Approximate values from a learned model for possibly hypothetical materials (not first-principles results).

[ML-DFT-r2SCAN] La8IrSi2 (C2/m): estimated band gap = 0.00 eV
[ML-DFT-r2SCAN] crystalline Hf₃Ni electrode on amorphous alumina (remark: a learned potential made the glass; this method failed a lab check): effective work function (EWF) = 3.63 eV